These calculated values have been blurred a little, so none is exact.

For the energy at the top of the highest solute-atom jump of Zn migration by the vacancy mechanism in La2O3 (P-3m1, hexagonal, on La's site, paired with a vacancy of La, charge -4) (remark: The guest and the vacancy have formal charges of one sign, so they may repel, and be kept together only by the definition), approximate r²SCAN yields about 1.13 eV.
[approximate r²SCAN+rVV10 with HSE06 band edges] The electron barrier from the bottom layer into the top layer for a LaOBr/ZrSe₃ van der Waals heterostructure is 2.28 eV.
System: B on Al's site next to B on Al's site in wurtzite AlN (P63mc) (remark: some electrons of B_Al–B_Al(-2) may be the host's own); functional: approximate HSE; E_bind (Fermi energy at the conduction band edge, > 0 is attractive): about 0.81 eV.
Based on approximate HSE, the E_bind (neutral defects, > 0 is attractive) for a H interstitial neighboring a La dopant on a Zr site in monoclinic HfZrO₄ (Pc, an ordered alloy) is estimated at about 4.56 eV.
As for As hopping between interstitial positions in bulk 2H-WSe₂ (neutral, unpaired electrons: 1), the migration barrier within the (0 0 1) plane with approximate HSE comes out at about 0.28 eV.
The approximate LDA (VASP, on a learned potential's structure) result for the energy of segregation per defect of Cu Σ3(110) twist GB + S_Cu (large-volume site) is about -0.28 eV.
For C at void site 1 (no neighbors) in the film of an a-Ti₀.₃₃Si₀.₆₇/Si contact (sample 4), the approximate r²SCAN (VASP, relaxed) change in n-type Schottky barrier height is about -0.2 eV.
Based on approximate HSE, the E_bind (Mg_Al⁰ + Zn_Al⁺ ⇌ (Mg_Al–Zn_Al)⁺, > 0 is attractive) for a Zn dopant on an Al site neighboring a Mg dopant on an Al site in 2H-AlN is estimated at about -0.20 eV.
The electron barrier from the bottom layer into the top layer that approximate r²SCAN+rVV10 with HSE06 band edges assigns to a SnO/HfS₂ van der Waals heterostructure is about 2.78 eV.
Density functional theory with approximate r²SCAN puts the activation barrier for 3D migration (upper bound) for Co migration by the interstitial mechanism in TiO2 (P42/mnm, rutile, charge +3) (remark: 1 of the search's elastic bands or relaxations gave no result, which could hide a lower path; The test that the top is a first-order saddle didn't settle; At the highest saddle the closed shell isn't the lowest electronic state; If the spin changes on the way, to 2 unpaired electrons, the barrier in r2SCAN could be as low as 1.09 eV; If the spin changes on the way, to 2 unpaired electrons, the barrier in HSE06 could be as low as 0.88 eV; If the spin changes on the way, to 4 unpaired electrons, the barrier in r2SCAN in the smaller cell could be as low as 1.37 eV) at about 2.92 eV.
For Si vacancy in HfSiO4 (I41/amd) (remark: v_Si(0) can rearrange into a lower defect; v_Si can rearrange into a lower defect), the approximate HSE metastable donor ionization energy (0/+) is 7.50 eV.
Note that the approximate HSE energy of segregation to the interface from within In₀.₅Ga₀.₅P for substitutional Mg on the Al, Ga or In site at the In₀.₅Al₀.₅P/In₀.₅Ga₀.₅P(001) heterointerface (1.55×10¹⁴ per cm²) is about 0.0 eV.
In the case of the B_Si defect coordinated to 3 Co and 2 Si at site 3 in plane 1 of Si/a-Co₀.₅₀Si₀.₅₀ junction sample 4, the change in n-type Schottky barrier height from approximate r²SCAN (Ansatz, on VASP's structure, k points: 4) is 0.04 eV.
Evaluating the GB segregation energy at the energetically preferred site for Tc dissolved in Ag at 550 K with approximate r²SCAN gives -0.3 eV.
Question: For W dissolved in Al at 500 K, what is the GB segregation energy at the energetically preferred site in approximate r²SCAN? Answer: about -0.35 eV.
